| Crystal | Space group | Case | Functional | Result |
|---|---|---|---|---|
| YN₅ | #11 | yttrium vacancy (V_Y) diffusion, ion charge: 3, path: the easiest | ML-HSE06 on a learned potential's paths | migration barrier 2.32 eV |
| Ni₈MnY₃ | #160 | - | ML-DFT (r2SCAN) | plasma frequency 2.62 eV |